Estimates for ideal, clean interfaces

| crystal | method | remark | work of separation [J m-2] |
|---|---|---|---|
| PtSb (10-11) grown on LiRhO2 (0001) | ML-estimated r2SCAN+rVV10 | this method failed a lab check: work of separation | 0.9 |
| Fm-3m Pt(111) on R-3m KPrS2(10-14) | ML-estimated r2SCAN+rVV10 | this method failed a lab check: work of separation | 1.4 |
| δ-NbN (100) grown on bcc W (110) | ML-estimated r2SCAN+rVV10 | - | 3.8 |
| Pm-3m YMg(110) on Fm-3m HfN(100) | ML-estimated r2SCAN+rVV10 | - | 2.3 |
| Pmn21 WTe2(001) on P63/mmc Hf(10-10) | ML-estimated r2SCAN+rVV10 | - | 1.6 |
| TaB2 (10-11) grown on Zr2Si (101) | ML-estimated r2SCAN+rVV10 | - | 3.4 |
| AgMg (110)/TiO2 (001) (brookite type) | ML-estimated r2SCAN+rVV10 | this method failed a lab check: a work of adhesion's change between two substrates | 1.1 |
| AuSn (10-10) grown on NbSb2 (001) | ML-estimated r2SCAN+rVV10 | - | 1.9 |
| Nb (111) grown on Li3Sb (111) | ML-estimated r2SCAN+rVV10 | this method failed a lab check: work of separation | 1.8 |
| CsF (110) grown on cubic SrZrO3 (100) | ML-estimated r2SCAN+rVV10 | - | 1.2 |
| Al (100) grown on Co2B (101) | ML-estimated r2SCAN+rVV10 | - | 4.2 |
| MoC (11-20) grown on HfC (100) | ML-estimated r2SCAN+rVV10 | - | 2.6 |
| TaGe2 (10-10) grown on TaSb2 (10-1) | ML-estimated r2SCAN+rVV10 | - | 1.6 |
| Fm-3m PtIn2(110) on Fd-3m LiGa(110) | ML-estimated r2SCAN+rVV10 | - | 2 |
| NbFeSb (110) grown on LaYO3 (100) | ML-estimated r2SCAN+rVV10 | - | 2.1 |
| LaS (100) grown on TaB (010) | ML-estimated r2SCAN+rVV10 | - | 2.3 |
| Cmcm InPO4(011) on Cm ScAl3N4(010) [wurtzite (11-20)] | ML-estimated r2SCAN+rVV10 | - | 1.7 |
| HoRh (110) grown on TiAl3 (101) | ML-estimated r2SCAN+rVV10 | - | 3.1 |
| I4/mmm Pt2Si(101) on Fm-3m ThSe(100) | ML-estimated r2SCAN+rVV10 | - | 2.4 |
| P63/m Nb3Se4(10-10) on Pm-3m Ti3AlC(110) | ML-estimated r2SCAN+rVV10 | - | 2.7 |
| MgNb2O6 (100) grown on ZnSnF6 (01-12) | ML-estimated r2SCAN+rVV10 | - | 0.7 |
| I4/mmm In(101) on Im-3m V(100) | ML-estimated r2SCAN+rVV10 | - | 2.9 |
| Cu3Au (100) grown on Co2MnAl (100) | ML-estimated r2SCAN+rVV10 | - | 3.5 |
| YSb (100) grown on YB2 (10-11) | ML-estimated r2SCAN+rVV10 | - | 1.5 |
| ZrRh3 (100) grown on ZrTe3 (001) | ML-estimated r2SCAN+rVV10 | - | 2.3 |
| RbHoS2 (10-14) grown on CuFeO2 (01-12) | ML-estimated r2SCAN+rVV10 | - | 0.7 |
| cubic TaN (100) grown on LaSb (100) | ML-estimated r2SCAN+rVV10 | - | 1.3 |
| PbTe (110) grown on BAs (110) | ML-estimated r2SCAN+rVV10 | - | 1 |
| LaRu2 (100) grown on PtGe (001) | ML-estimated r2SCAN+rVV10 | - | 3 |
| TaO2 (110) grown on LaOBr (001) | ML-estimated r2SCAN+rVV10 | this method failed a lab check: work of separation | 0.6 |
| Cmcm BaPd(010) on Pm-3m ScPt3(100) | ML-estimated r2SCAN+rVV10 | - | 2.1 |
| In (110) grown on SnSe (010) [Cmcm] | ML-estimated r2SCAN+rVV10 | this method failed a lab check: work of separation | 0.5 |